Estimates, from a fitted model

For each compound: ML-estimated atomic volume [Å³ per atom]; ML-estimated Debye temperature [K]; ML-estimated enthalpy of formation [eV/at.]; ML-estimated maximum zone-centre phonon frequency [cm⁻¹]; ML-estimated melting temperature [kelvin]
H8CuB6O2Cl2, 10.9 310 -0.60 3200 530
Sm0.1Sr0.9 [Im-3m], 54 140 -0.02 120 980
Fe2H6O18Sr3V6, 11.1 420 -2.24 1700 1400
Ir3Ho [Pm-3m, No. 221], 16.7 220 -0.58 220 2300
Cs5SnSb3, 46 110 -0.56 180 840
HoRbTe2, 36 180 -1.58 150 1600
HgTeO4, 13.2 260 -0.90 760 1000
Pt5Ti6Se12, 19.7 210 -0.96 300 1400
Sr3In4Si6Pb3Se24, 27 190 -0.83 440 1100
HgCr2Y3K3Se10, 26 200 -1.45 270 1300
Y3Al0.06Ga3B1.94O12 [Ia-3d, No. 230], 11.0 600 -3.08 1100 1900
Pt7In16Tb2, 21 220 -0.58 200 1300
BaZn2Ge2O7, 14.8 340 -2.21 870 1600
Fe2GeO4F2, 11.3 500 -2.04 850 1300
CdKAs, 28 220 -0.50 180 1100
CaH6C5N2S5, 14.7 240 -0.17 3100 530